These calculated values have been blurred a little, so none is exact.

Entry for the Li_Zn-Sn_Ga associate in GaInO4Zn (P2/m, ordered alloy): approximate PBE0 pair binding energy (Li_Zn (q = +1) + Sn_Ga (q = +1) → (Li_Zn–Sn_Ga) (q = +2), isolated defects minus complex) = about 0.04 eV.
The predicted pair binding energy (Ge_Ga (q = +1) + S_O (q = +4) → (Ge_Ga–S_O) (q = +5), isolated defects minus complex) for the Ge_Ga-S_O associate in beta-Ga2O3 (C2/m) (remark: Ge_Ga–S_O(+5) may not be converged; the host may rearrange around Ge_Ga–S_O(+5); S_O(+4) may not be converged; the host may rearrange around S_O(+4)), using approximate PBE0, is about -1.76 eV.
At the approximate PBE0 level, the pair binding energy (Sc_Hf (q = 0) + Y_Zr (q = 0) → (Sc_Hf–Y_Zr) (q = 0), isolated defects minus complex) for Sc on Hf's site next to Y on Zr's site in HfZrO4 (Pc, an ordered alloy) is about 0.43 eV.
Q: What is the approximate HSE06 pair binding energy (Zr_Y (q = -1) + H_i (q = -1) → (Zr_Y–H_i) (q = -2), isolated defects minus complex) for the Zr_Y-H_i associate in cubic O3Y2? A: about -0.12 eV.
Estimated pair binding energy (Fermi level at the conduction band minimum, isolated defects minus complex) for Sc on Hf's site next to interstitial H in HfO2 (Pca21) (approximate HSE06): about 0.33 eV.
